Surrogate-model predictions

{"formula": "GaAs", "sg": "F-43m", "case": "Zr migration by the interstitial mechanism, zinc-blende, charge 0", "xc": "ML-estimated r²SCAN", "migration barrier [eV]": 1.67}
{"formula": "HfSiO₄", "sg": "No. 141", "case": "(Ti_Hf + Zn_Si) complex", "xc": "estimated HSE", "binding energy (positive means attraction) for Ti_Hf⁰ + Zn_Si²⁻ ⇌ (Ti_Hf-Zn_Si)²⁻ [eV]": 0.45}
{"formula": "cubic diamond (C)", "case": "(Mg_C + Niᵢ) complex", "xc": "estimated HSE", "remark": "shallow levels aren't counted", "(+/0) donor level above the valence band [eV]": 1.57}
{"formula": "monoclinic HfO2", "sg": "P21/c", "case": "Ta on Hf's site next to interstitial Li", "xc": "ML-HSE", "binding energy (positive means attraction) for Ta_Hf⁰ + Liᵢ⁺ ⇌ (Ta_Hf-Liᵢ)⁺ [eV]": 0.18}
{"formula": "rutile GeO2", "sg": "P42/mnm", "case": "P on O's site next to W on Ge's site", "xc": "estimated HSE", "binding energy (positive means attraction) for P_O⁻ + W_Ge⁰ ⇌ (P_O-W_Ge)⁻ [eV]": 0.56}
{"formula": "BN", "sg": "No. 216", "case": "Pdᵢ migration, zinc-blende, charge state +1", "xc": "ML-predicted r²SCAN", "migration barrier [eV]": 1.32}
{"formula": "α-GaN", "case": "(Cl_N + Lu_Ga) complex", "xc": "ML-HSE", "binding energy (positive means attraction) for Cl_N⁰ + Lu_Ga⁰ ⇌ (Cl_N-Lu_Ga)⁰ [eV]": 0.15}
{"formula": "α-Al2O3", "sg": "R-3c", "case": "Fe on Al's site next to S on O's site", "xc": "estimated HSE", "remark": "shallow levels aren't counted", "(+/0) donor level above the valence band [eV]": 2.02}
{"formula": "HfZrO4", "sg": "Pc", "case": "F on O's site next to interstitial K, an ordered alloy", "xc": "ML-estimated HSE", "binding energy (positive means attraction) for F_O⁺ + Kᵢ⁺ ⇌ (F_O-Kᵢ)²⁺ [eV]": -0.09}
{"formula": "diamond cubic Si", "case": "(Feᵢ + Oᵢ) complex", "xc": "ML-HSE", "binding energy (positive means attraction) for EF at the CBM [eV]": 0.43}
{"formula": "wurtzite ZnO", "case": "(C_Zn + Ga_Zn) complex", "xc": "ML-HSE", "binding energy (positive means attraction) for neutral defects [eV]": 0.28}
{"formula": "β-Ga₂O₃", "sg": "No. 12", "case": "(Sb_Ga + Ti_Ga) complex", "xc": "surrogate HSE", "remark": "shallow levels aren't counted", "(+/0) donor level above the valence band [eV]": 3.66}
{"formula": "monoclinic ZrO₂", "case": "(Ti_Zr + Nᵢ) complex", "xc": "estimated HSE", "binding energy (positive means attraction) for Ti_Zr²⁺ + Nᵢ³⁺ ⇌ (Ti_Zr-Nᵢ)⁵⁺ [eV]": 0.98}
{"formula": "A-type La₂O₃", "case": "(Al_La + Ti_La) complex", "xc": "estimated HSE", "remark": "shallow levels aren't counted", "(+/0) donor level above the valence band [eV]": 3.98}
{"formula": "B1 MgO", "case": "(N_O + Kᵢ) complex", "xc": "ML-estimated HSE", "binding energy (positive means attraction) for N_O⁰ + Kᵢ⁺ ⇌ (N_O-Kᵢ)⁺ [eV]": 0.15}
{"formula": "BeO", "sg": "P63mc", "case": "N migration by the vacancy mechanism, wurtzite, on O's site, paired with a vacancy of O, charge 0", "xc": "ML-predicted r²SCAN", "migration barrier [eV]": 3.81}
{"formula": "wurtzite AlN", "case": "(As_N + Be_Al) complex", "xc": "ML-predicted HSE", "binding energy (positive means attraction) for neutral defects [eV]": 1.89}
{"formula": "3C-SiC", "sg": "F-43m", "case": "B on C's site next to Sc on C's site", "xc": "ML-estimated HSE", "remark": "shallow levels aren't counted", "(2+/+) double donor level below the conduction band [eV]": 1.82}
{"formula": "rutile TiO₂", "case": "(S_O + Niᵢ) complex", "xc": "estimated HSE", "binding energy (positive means attraction) for S_O⁴⁺ + Niᵢ²⁺ ⇌ (S_O-Niᵢ)⁶⁺ [eV]": -0.06}
{"formula": "lithium tantalum oxide LiTaO₃", "sg": "No. 161", "case": "Geᵢ migration, rhombohedral, charge state 0", "xc": "estimated r²SCAN", "migration barrier [eV]": 0.86}
{"formula": "yttrium fluoride YF₃", "sg": "No. 62", "case": "Sbᵢ migration, orthorhombic, charge state +3", "xc": "surrogate HSE", "migration barrier [eV]": 1.7}
{"formula": "zinc-blende ZnSe", "case": "(Mg_Zn + Sb_Zn) complex", "xc": "ML-estimated HSE", "binding energy (positive means attraction) for Mg_Zn⁰ + Sb_Zn⁻ ⇌ (Mg_Zn-Sb_Zn)⁻ [eV]": 0.13}
{"formula": "β-Si₃N₄", "case": "complex formed by the H interstitial and the vanadium interstitial", "xc": "surrogate HSE", "remark": "shallow levels aren't counted", "(3+/2+) triple donor level above the valence band [eV]": 1.38}
{"formula": "bixbyite In2O3", "sg": "Ia-3", "case": "F on O's site next to S on O's site", "xc": "estimated HSE", "remark": "shallow levels aren't counted", "(7+/5+) transition level above the valence band [eV]": 0.46}
{"formula": "indium gallium zinc oxide InGaZnO₄", "sg": "No. 10", "case": "(Ca_Ga + Sc_Ga) complex, alloy with ordered site occupancy", "xc": "ML-predicted HSE", "binding energy (positive means attraction) for Ca_Ga⁺ + Sc_Ga⁰ ⇌ (Ca_Ga-Sc_Ga)⁺ [eV]": 0.12}
{"formula": "diamond-cubic Ge", "sg": "No. 227", "case": "(P_Ge + Liᵢ) complex", "xc": "estimated HSE", "binding energy (positive means attraction) for P_Ge⁺ + Liᵢ⁺ ⇌ (P_Ge-Liᵢ)²⁺ [eV]": -0.38}
{"formula": "Cu2O", "sg": "Pn-3m", "case": "B migration by the interstitial mechanism, cuprite, charge +1", "xc": "surrogate r²SCAN", "migration barrier [eV]": 0.94}
{"formula": "alpha-quartz SiO2", "sg": "P3221", "case": "Al on Si's site next to interstitial H", "xc": "surrogate HSE", "remark": "shallow levels aren't counted", "(0/2−) transition level above the valence band [eV]": 6.41}
{"formula": "rhombohedral LaAlO₃", "sg": "No. 167", "case": "(B_Al + Hf_La) complex", "xc": "ML-estimated HSE", "remark": "shallow levels aren't counted", "(3+/2+) triple donor level above the valence band [eV]": 0.12}
{"formula": "cubic BAs", "sg": "No. 216", "case": "(Te_As + Clᵢ) complex", "xc": "ML-HSE", "remark": "shallow levels aren't counted", "(2+/+) double donor level above the valence band [eV]": 0.34}
{"formula": "2H-WSe₂", "sg": "No. 194", "case": "(Ag_W + Hf_W) complex", "xc": "ML-HSE", "binding energy (positive means attraction) for neutral defects [eV]": 0.74}
{"formula": "gallium antimonide GaSb", "sg": "No. 216", "case": "Beᵢ migration, zinc-blende, charge state +2", "xc": "surrogate HSE", "migration barrier [eV]": 0.51}